Fe3Ba2HAs6O22 (P-1, #2) by ML-r2SCAN+U => largest magnetic moment from the spin density integrated over an atomic sphere 4.10 μB
Tl3V2Br9 (P63/mmc), at 300 K by ML-r2SCAN+U+rVV10 => thermal-conductivity-weighted median phonon lifetime 4.12 ps
Hf3Fe8Zr (R3m) by ML-r2SCAN => 13 component of the elastic stiffness tensor in Voigt notation 84 GPa
Ag3CuPd4Ca2 (P-4m2, #115) by ML-r2SCAN => 66 component of the elastic stiffness tensor in Voigt notation 34.2 GPa
La2Ga2Pd (R-3m, #166) by ML-r2SCAN => 12 component of the elastic stiffness tensor in Voigt notation 50 GPa
GaCuNiLaN (P4/nmm, #129) by ML-r2SCAN => interband ε2 at 5 eV 6.86
Ag2AuPd (R3m, #160) by ML-r2SCAN => hyperbolic bandwidth 0.000 eV
TiK2H2F8 (P2_1/c, #14) by ML-r2SCAN shifted to the HSE06 gap => optical anisotropy Δn (589 nm) 0.0231